Machine-learned estimates follow: all values approximate what the named method would give, and none is a calculation or measurement. Some random noise has been added.

The binding energy (positive if they attract) (between neutral defects) obtained with ML-predicted hybrid DFT (HSE06) for interstitial Mo next to interstitial Sc in α-Al2O3 (R-3c) is 1.4 eV.
We consider Ge_B-Bi_As in cubic boron arsenide (F-43m), for which the ML-predicted hybrid DFT (HSE06) binding energy (positive if they attract) (between neutral defects) is 0.0 eV.
In ML-predicted hybrid DFT (HSE06), the binding energy (positive if they attract) (between neutral defects) associated with Co at an interstitial site next to vanadium at the Al position in corundum (Al2O3) is 2.29 eV.
With ML-predicted hybrid DFT (HSE06), the pairing energy for neutral pair from neutral constituents (energy cost of separating the pair) for a complex of a S substitutional on C and a Sn substitutional on Si in 3C-SiC is 0.7 eV.
Applied to the As_{F}–Cu_{Ca} pair in cubic CaF₂ (Fm3̄m, No. 225), ML-predicted hybrid DFT (HSE06) gives the binding energy of the complex (energy cost of separating the pair) for neutral defects as 3.4 eV.
Note that the ML-predicted hybrid DFT (HSE06) binding energy (neutral defects, energy released on pairing) for a defect pair of a chlorine atom occupying a sulfur lattice site and a hydrogen atom occupying a sulfur lattice site in cubic ZnS is 1.8 eV.
Applied to the calcium-tin pair (Ca_Ga–Sn_Ga) in beta-Ga₂O₃ (C2/m), ML-predicted hybrid DFT (HSE06) gives the complex binding energy (neutral pair from neutral constituents, energy released on pairing) as about 2.9 eV.
[ML-predicted hybrid DFT (HSE06)] The binding energy of the complex (positive means attraction) for neutral defects for Cl on C's site next to Re on Si's site in 3C-SiC (F-43m) is about 2.4 eV.
For the Auᵢ–Sb_S pair in 2H-tungsten disulfide (P6₃/mmc, No. 194), the complex binding energy (energy released on pairing) for neutral defects expected from ML-predicted hybrid DFT (HSE06) is 0.60 eV.
The table lists the ML-predicted hybrid DFT (HSE06) binding energy for neutral pair from neutral constituents (positive if bound) for Br on O's site next to Cu on Sn's site in rutile SnO2 (P42/mnm) as 3.4 eV.
The ML-predicted hybrid DFT (HSE06) prediction for the pairing energy (neutral defects, > 0 is attractive) of the (Pd_i + As_O) complex in tetragonal strontium titanium trioxide (I4/mcm) is about 3.3 eV.
For the Br(Sb)–Pd(i) pair in GaSb (gallium antimonide), the pair binding energy for neutral pair from neutral constituents (isolated defects minus complex) expected from ML-predicted hybrid DFT (HSE06) is 1.0 eV.
Note that the ML-predicted hybrid DFT (HSE06) association energy for neutral pair from neutral constituents (positive means attraction) for the bromine–oxygen complex (Br$_{\mathrm{C}}$–O$_{\mathrm{i}}$) in 3C-SiC (F-43m) is about 1.9 eV.
The complex binding energy (positive if bound) for neutral defects that ML-predicted hybrid DFT (HSE06) assigns to chlorine at the oxygen position next to the hydrogen interstitial (Cl$_{\mathrm{O}}$–H$_{\mathrm{i}}$) in cubic Sc$_2$O$_3$ (#206) is -0.23 eV.
The table lists the ML-predicted hybrid DFT (HSE06) pairing energy for neutral defects (energy released on pairing) for a vacancy of N next to Br on N's site in wurtzite GaN (P63mc) as 1.67 eV.
Applied to Cd on Si's site next to Cu on Si's site in α-quartz SiO2 (P3221), ML-predicted hybrid DFT (HSE06) gives the binding energy (positive if they attract) (between neutral defects) as about 1.8 eV.
The pair binding energy (energy cost of separating the pair) for neutral pair from neutral constituents obtained with ML-predicted hybrid DFT (HSE06) for a Br-for-O substitution complexed with an In-for-La substitution (Br_O–In_La) in hexagonal La2O3 is about 0.9 eV.
The binding energy of the complex (energy released on pairing) for neutral defects obtained with ML-predicted hybrid DFT (HSE06) for Mg on Zn's site next to W on Zn's site in ZnTe (F-43m) is 0.5 eV.
